Crystal; Theory; GB segregation free energy [eV]
O in Cu at 500 K; ML-r²SCAN; -0.87
Bi in Cu at 400 K; ML-r²SCAN; -1.05
Ba dissolved in Ta at 800 K; ML-r²SCAN; -1.67
Ca in an hcp Co matrix (T = 400 K); ML-r²SCAN; -1.40
Sn dissolved in Mo at 600 K; ML-r²SCAN; -0.92
H dissolved in Al at 900 K; ML-r²SCAN; -0.18
Ga dissolved in Au at 750 K; ML-r²SCAN; -0.29
Ru dissolved in Au at 600 K; ML-r²SCAN; -0.10
N dissolved in Al at 800 K; ML-r²SCAN; -0.32
H in Rh at 900 K; ML-r²SCAN; -0.36
O in Ti at 550 K; ML-r²SCAN; -0.09
Al in Pt at 900 K; ML-r²SCAN; 0.01
Mn dissolved in Co at 900 K; ML-r²SCAN; -0.25
Sn in Ru at 400 K; ML-r²SCAN; -0.71
Tl dissolved in Au at 900 K; ML-r²SCAN; -0.36
Br dissolved in Cu at 550 K; ML-r²SCAN; -1.14
Mo dissolved in Al at 750 K; ML-r²SCAN; -0.34
Mn in Pt at 600 K; ML-r²SCAN; 0.09
Na dissolved in Au at 750 K; ML-r²SCAN; -0.22
Sc dissolved in Cu at 550 K; ML-r²SCAN; -0.83
K in Ag at 600 K; ML-r²SCAN; -0.82
Hf in Ni at 650 K; ML-r²SCAN; -0.89
Be in Ni at 900 K; ML-r²SCAN; -0.37
Nb in W at 600 K; ML-r²SCAN; -0.33